The numbers that follow are not calculations or measurements: all are machine-learned estimates of what the specified method would give. Some random noise has been added.

What does surrogate r²SCAN give for the segregation energy per atom (most stable interface position minus a position inside the semiconductor) of Te at a site normally held by Si at an interface site in the CuSe2/Si(001) stack (remark: an idealized interface)? about -0.8 eV.
The short answer is that the surrogate r²SCAN interface segregation energy for the NiGe (MnP type)/Ge(001) interface with Nb at an interstitial site (remark: an idealized interface) is about -3.1 eV.
Entry for one Zr atom in an interstitial position at the Tl/Si(001) interface (remark: an idealized interface): surrogate r²SCAN interface segregation energy (referenced to the dopant inside the semiconductor, negative if the best interface site attracts it) = -1.6 eV.
The best-site segregation energy that surrogate r²SCAN assigns to a single W interstitial at the boundary between Si3Ge(001) and a film of a-Al2O3 (remark: an idealized interface; a learned potential made the glass) is about 0.3 eV.
For a system consisting of As on a host lattice site sitting between the BeAu film and the Si(111) surface (remark: an idealized interface), the surrogate r²SCAN best-site segregation energy is -0.3 eV.
The bulk-to-interface segregation energy for B on a host lattice site sitting between the PtPb4 film and the Ge(111) surface (remark: an idealized interface), according to surrogate r²SCAN, is -0.1 eV.
For the Al-on-Si substitution sitting between the a-Hf2La2O7 film and the Si(001) surface (remark: an idealized interface; a learned potential made the glass), the interface segregation energy at the surrogate r²SCAN level of theory is -1.13 eV.
In the surrogate r²SCAN description of interstitial Ta at the boundary between Si(110) and a film of Pt (remark: an idealized interface), the segregation energy (negative when the best interface site is more stable than a site inside the semiconductor) is -2.4 eV.
Evaluating the bulk-to-interface segregation energy for substitutional S on the Ge site at the Zn/Ge(001) interface (remark: an idealized interface) with surrogate r²SCAN gives about -2.59 eV.
Using surrogate r²SCAN, we find that the interfacial segregation energy (energy at the preferred interface site, taking the semiconductor interior as zero) for the C_i defect located at the Ge(110)/Y3Si5 boundary (remark: an idealized interface) is -3.6 eV.
Next is Te occupying one Si site sitting between the Re (hcp) film and the Si(111) surface (remark: an idealized interface), where surrogate r²SCAN puts the segregation energy (final minus initial energy as the dopant leaves the semiconductor interior for the best interface site) at -1.5 eV.
The interfacial segregation energy (energy at the preferred interface site, taking the semiconductor interior as zero) obtained with surrogate r²SCAN for the La/Si(001) interface with a single Ru interstitial (remark: an idealized interface) is -2.5 eV.
Q: What is the surrogate r²SCAN segregation energy for the Se_Si substitutional defect at the interface of SiGe(001) with an overlayer of Ca (remark: an idealized interface)? A: -2.8 eV.
What does surrogate r²SCAN give for the segregation energy of the Zn_Si substitutional defect at the junction of Ru and Si(111) (remark: an idealized interface)? about -1.8 eV.
Property: dopant segregation energy (best interface site relative to the semiconductor interior, negative if the interface is preferred); system: an interstitial Zr atom sitting between the ZrGa (relaxed from COD 1522708) film and the Si(110) surface (remark: an idealized interface); surrogate r²SCAN value: -1.25 eV.
